Learned estimates of DFT results for real and hypothetical materials (not calculations):

ML-HSE06 on a learned potential's paths gives O migration by the vacancy mechanism in Sb2OS2 in P4/nmm (charge: -2, path: the easiest) an activation energy for migration of 0.46 eV.